Machine-learning estimates, not calculations

Crystal, Space group, Case, Method, Remark, Result
GaAs, -, Ga antisite on the As site neighboring an interstitial K atom, ML-predicted hybrid DFT (HSE06), shallow levels aren't counted, (0/-1) CTL above the VBM 0.41 eV
cubic CeO2, -, Sn substitutional on Ce neighboring a Zr substitutional on Ce, estimated hybrid DFT (HSE06), shallow levels aren't counted, (0/-1) CTL above the VBM 3.26 eV
AlN, -, Mn substitutional on Al neighboring a Zn substitutional on Al, ML-predicted hybrid DFT (HSE06), shallow levels aren't counted, (0/-1) CTL above the VBM 1.85 eV
monoclinic ZrO2, -, Sn substitutional on Zr neighboring an interstitial N atom, surrogate hybrid DFT (HSE06), shallow levels aren't counted, (-1/-2) CTL above the VBM 3.55 eV
CuAu-I ordered InGaAs2, P-4m2, "C on In's site next to Si on In's site, an ordered alloy", ML-predicted hybrid DFT (HSE06), shallow levels aren't counted, (+2/+1) CTL above the VBM 0.61 eV
Ge, -, Pd at a substitutional site neighboring S at a substitutional site, estimated hybrid DFT (HSE06), shallow levels aren't counted, (+2/+1) CTL above the VBM 0.04 eV
zinc-blende AlAs, F-43m, Ba on Al's site next to Si on Al's site, estimated hybrid DFT (HSE06), shallow levels aren't counted, (+2/+1) CTL above the VBM 0.2 eV
monoclinic HfO2, -, N substitutional on O neighboring the O vacancy, ML-hybrid DFT (HSE06), shallow levels aren't counted, (0/-1) CTL above the VBM 4.38 eV
cubic In2O3, -, Be substitutional on In neighboring the O vacancy, estimated hybrid DFT (HSE06), shallow levels aren't counted, (+2/+1) CTL above the VBM 0.52 eV
C, Fd-3m, Ag on C's site next to a vacancy of C, ML-estimated hybrid DFT (HSE06), shallow levels aren't counted, (0/-1) CTL above the VBM 1.69 eV
HfZrO4, Pc, "Al substitutional on Hf neighboring an interstitial Be atom, ordered alloy phase", ML-hybrid DFT (HSE06), shallow levels aren't counted, (-1/-3) CTL above the VBM 5.52 eV
diamond cubic Si, Fd-3m, Zn on Si's site next to interstitial N, ML-hybrid DFT (HSE06), shallow levels aren't counted, (+1/0) CTL above the VBM 0.28 eV
wurtzite ZnO, P63mc, interstitial C next to interstitial Zn, ML-estimated hybrid DFT (HSE06), shallow levels aren't counted, (+3/+2) CTL above the VBM 0.39 eV
rutile TiO2, P42/mnm, F substitutional on O neighboring an interstitial N atom, surrogate hybrid DFT (HSE06), shallow levels aren't counted, (+4/+3) CTL above the VBM 0.77 eV
4H-SiC, -, Sc substitutional on Si neighboring an interstitial Ni atom, surrogate hybrid DFT (HSE06), shallow levels aren't counted, (0/-1) CTL above the VBM 1.69 eV
MgO, -, Na substitutional on Mg neighboring a Zn substitutional on Mg, ML-estimated hybrid DFT (HSE06), shallow levels aren't counted, (0/-1) CTL above the VBM 1.44 eV
β-Ga2O3, C2/m, Ge on Ga's site next to Ta on Ga's site, ML-predicted hybrid DFT (HSE06), shallow levels aren't counted, (+2/+1) CTL above the VBM 3.49 eV
Si2N2O, Cmc21, C substitutional on Si neighboring an interstitial Na atom, ML-estimated hybrid DFT (HSE06), shallow levels aren't counted, (-1/-2) CTL above the VBM 6.29 eV
GaN, -, interstitial Be atom neighboring an interstitial Fe atom, ML-hybrid DFT (HSE06), shallow levels aren't counted, (+1/0) CTL above the VBM 3.12 eV
cubic BAs, F-43m, Mn substitutional on B neighboring the B vacancy, ML-hybrid DFT (HSE06), shallow levels aren't counted, (-2/-3) CTL above the VBM 1.65 eV
tetragonal GeO2, -, Mg substitutional on Ge neighboring a W substitutional on Ge, ML-predicted hybrid DFT (HSE06), shallow levels aren't counted, (0/-1) CTL above the VBM 3.51 eV
antiferrodistortive SrTiO3, -, Ge substitutional on Sr neighboring a Ge substitutional on Sr, estimated hybrid DFT (HSE06), shallow levels aren't counted, (-2/-4) CTL above the VBM 3.37 eV
2H-WSe2, -, Ca substitutional on W neighboring a Re substitutional on W, surrogate hybrid DFT (HSE06), shallow levels aren't counted, (0/-1) CTL above the VBM 0.33 eV
alpha-quartz SiO2, P3221, B on Si's site next to P on O's site, ML-predicted hybrid DFT (HSE06), shallow levels aren't counted, (+4/+2) CTL above the VBM 0.67 eV
hexagonal La2O3, P-3m1, O vacancy neighboring an interstitial K atom, ML-hybrid DFT (HSE06), shallow levels aren't counted, (+1/-1) CTL above the VBM 4.78 eV
α-Al2O3, R-3c, Ge on Al's site next to interstitial Na, ML-estimated hybrid DFT (HSE06), shallow levels aren't counted, (0/-2) CTL above the VBM 7.13 eV
CdTe, -, Te vacancy neighboring an interstitial Cu atom, ML-estimated hybrid DFT (HSE06), shallow levels aren't counted, (+3/+1) CTL above the VBM 0.6 eV
InP, -, O substitutional on P neighboring an interstitial C atom, ML-predicted hybrid DFT (HSE06), shallow levels aren't counted, (0/-1) CTL above the VBM 1.18 eV
GaP, -, C substitutional on P neighboring a Sr substitutional on Ga, surrogate hybrid DFT (HSE06), shallow levels aren't counted, (+1/0) CTL above the VBM 0.01 eV
zircon-type ZrSiO4, -, Li substitutional on Zr neighboring a P substitutional on Si, ML-estimated hybrid DFT (HSE06), shallow levels aren't counted, (+1/0) CTL above the VBM 0.61 eV
zinc-blende SiGe, -, "Ag substitutional on Ge neighboring an I substitutional on Ge, ordered alloy phase", ML-estimated hybrid DFT (HSE06), shallow levels aren't counted, (+1/0) CTL above the VBM 0.7 eV
rutile SnO2, P42/mnm, Ta on Sn's site next to interstitial Fe, estimated hybrid DFT (HSE06), shallow levels aren't counted, (+3/+2) CTL above the VBM 1.58 eV